Machine-learning estimates, not calculations

tetragonal V3B2 (100) on a cubic perovskite RbGeI3 (110) substrate was studied in surrogate r2SCAN+rVV10 (remark: this method failed a lab check: work of separation), where its work of separation equals 1.88 J/m². Within surrogate r2SCAN+rVV10, trigonal ZrS2 (0001) on an orthorhombic PtO2 (010) substrate is found to have a work of separation of 0.31 J/m². Within surrogate r2SCAN+rVV10, the anti-CdI2-structured Ta2C (01−12)–Ag (001) interface (remark: this method has passed no lab check, and failed one on pairs that react) is found to have a work of separation of 2.61 J/m². Within surrogate r2SCAN+rVV10, cubic Fe (110) on a tetragonal CaMoO4 (112) substrate (remark: this method failed a lab check: work of separation) is found to have a work of separation of 1.18 J/m². Within surrogate r2SCAN+rVV10, I4/mcm Cr5B3(112) on Im-3m K(111) is found to have a work of separation of 1.51 J/m². Within surrogate r2SCAN+rVV10, tetragonal PdHg (111) on a β-ThCl4 (101) substrate (remark: this method failed a lab check: work of separation) is found to have a work of separation of 0.45 J/m². orthorhombic YGe3 (021) on a tetragonal Zr5Te4 (100) substrate was studied in surrogate r2SCAN+rVV10, where its work of separation equals 1.35 J/m². P63/mmc Ta3AlC2(0001) on Pm-3m RuAl(110) was studied in surrogate r2SCAN+rVV10, where its work of separation equals 5.59 J/m². Within surrogate r2SCAN+rVV10, cubic LaRu2 (110) on a MgCu2-type NdPt2 (110) substrate is found to have a work of separation of 4 J/m². the B-terminated aluminium diboride-structured MgB2 (0001)–Hf (0001) interface was studied in surrogate r2SCAN+rVV10 (remark: this method has passed no lab check, and failed one on pairs that react), where its work of separation equals 7.71 J/m². Within surrogate r2SCAN+rVV10, rhombohedral Ni3S2 (10-11) on a hexagonal Pt2B (0001) substrate is found to have a work of separation of 2.18 J/m². Within surrogate r2SCAN+rVV10, orthorhombic PtGe2 (110) on a tetragonal CuAl2 (110) substrate is found to have a work of separation of 1.71 J/m². trigonal CaZn2P2 (0001) on a cubic CaO (100) substrate was studied in surrogate r2SCAN+rVV10, where its work of separation equals 0.97 J/m². C2/m TaAs2(10-1) on Fm-3m Au(111) was studied in surrogate r2SCAN+rVV10, where its work of separation equals 1.41 J/m². Within surrogate r2SCAN+rVV10, cubic TiC (100) on a cubic ZnSe2 (110) substrate (remark: this method failed a lab check: work of separation) is found to have a work of separation of 0.9 J/m². Within surrogate r2SCAN+rVV10, hexagonal Ru (0001) on an orthorhombic Cu2SnTe3 (101) substrate is found to have a work of separation of 2.46 J/m².